Estimates for ideal, clean interfaces

{"formula": "P41212 TeO2(101) on Pmn21 Te2SO7(010)", "xc": "surrogate r²SCAN+rVV10", "work of separation (WoS) [J m⁻²]": 0.2}
{"formula": "Fm-3m BaO(100) on P63/mmc MoSe2(0001)", "xc": "surrogate r²SCAN+rVV10", "work of separation (WoS) [J m⁻²]": 0.4}
{"formula": "Cd(0001) bonded to rock salt-structured TiC(001)", "xc": "surrogate r²SCAN+rVV10", "remark": "this method has passed no lab check, and failed one on pairs that react", "interfacial cleavage energy [J m⁻²]": 1.27}
{"formula": "I41md TaP(101) on Cmcm TaB(010)", "xc": "surrogate r²SCAN+rVV10", "work of separation (WoS) [J m⁻²]": 4.41}
{"formula": "P63/mmc Be(0001) on Cmc21 Cs2Se3(110)", "xc": "surrogate r²SCAN+rVV10", "remark": "this method failed a lab check: work of separation", "work of separation (WoS) [J m⁻²]": 0.81}
{"formula": "I4/mcm CuAl2(101) on P63/mmc Ta2GaC(0001)", "xc": "surrogate r²SCAN+rVV10", "work of separation (WoS) [J m⁻²]": 3.89}
{"formula": "Pt(001) on CaCO3(10−14) (calcite structure)", "xc": "surrogate r²SCAN+rVV10", "remark": "this method failed a lab check: a work of adhesion's change between two substrates", "interfacial cleavage energy [J m⁻²]": 0.78}
{"formula": "I-42d CdSnP2(110) on I-42d ZnGeAs2(101)", "xc": "surrogate r²SCAN+rVV10", "work of separation (WoS) [J m⁻²]": 0.96}
{"formula": "Pm-3m BaMoO3(111) on Fm-3m Pt(110)", "xc": "surrogate r²SCAN+rVV10", "work of separation (WoS) [J m⁻²]": 4.16}
{"formula": "P63/mmc Mg(10-11) on Fm-3m CoSi2(111)", "xc": "surrogate r²SCAN+rVV10", "work of separation (WoS) [J m⁻²]": 2.14}
{"formula": "P-3m1 Ta2C(0001) on Pnma PtSi(101)", "xc": "surrogate r²SCAN+rVV10", "work of separation (WoS) [J m⁻²]": 4.4}
{"formula": "Fd-3m LaRh2(111) on P21/m V2O5(001)", "xc": "surrogate r²SCAN+rVV10", "remark": "this method failed a lab check: work of separation", "work of separation (WoS) [J m⁻²]": 2.85}
{"formula": "Pnma PrScO3(100) on Fd-3m Co3O4(110)", "xc": "surrogate r²SCAN+rVV10", "work of separation (WoS) [J m⁻²]": 2.84}
{"formula": "Pbcn FeAl3Si2(001) on Pnma Sb2Se3(100)", "xc": "surrogate r²SCAN+rVV10", "remark": "this method failed a lab check: work of separation", "work of separation (WoS) [J m⁻²]": 1.5}
{"formula": "I4/mmm Gd2BiO2(101) on P4/mmm CuAu(001)", "xc": "surrogate r²SCAN+rVV10", "work of separation (WoS) [J m⁻²]": 1.62}
{"formula": "Ru(0001) on TiAl-ended Ti3AlC(001) (antiperovskite structure)", "xc": "surrogate r²SCAN+rVV10", "remark": "this method has passed no lab check, and failed one on pairs that react", "interfacial cleavage energy [J m⁻²]": 4.38}
{"formula": "Fm-3m Ir(110) on Pnma LaAsTe(001)", "xc": "surrogate r²SCAN+rVV10", "remark": "this method failed a lab check: work of separation", "work of separation (WoS) [J m⁻²]": 2.67}
{"formula": "Pm-3m YPt3(100) on P4/mbm Mo3B2(110)", "xc": "surrogate r²SCAN+rVV10", "work of separation (WoS) [J m⁻²]": 5.24}
{"formula": "Pm-3m Pd3Sn(100) on Pm-3m LuPd(110)", "xc": "surrogate r²SCAN+rVV10", "work of separation (WoS) [J m⁻²]": 3.73}
{"formula": "Cmcm V2B3(010) on P6/mmm NdGa2(10-12)", "xc": "surrogate r²SCAN+rVV10", "work of separation (WoS) [J m⁻²]": 3.47}
{"formula": "P63/mmc Lu(10-10) on Pm-3m NbRh3(100)", "xc": "surrogate r²SCAN+rVV10", "work of separation (WoS) [J m⁻²]": 4.84}
{"formula": "Cmmm BiTi8O7(010) on R-3m Ba3Nb2O8(01-12)", "xc": "surrogate r²SCAN+rVV10", "remark": "this method failed a lab check: work of separation", "work of separation (WoS) [J m⁻²]": 0.96}
{"formula": "P63/mmc Nb2GaC(0001) on Pnnm OsSb2(010)", "xc": "surrogate r²SCAN+rVV10", "remark": "this method failed a lab check: work of separation", "work of separation (WoS) [J m⁻²]": 3.24}
{"formula": "C2/m TaAs2(10-1) on Pm-3n V3Ge(111)", "xc": "surrogate r²SCAN+rVV10", "work of separation (WoS) [J m⁻²]": 3.18}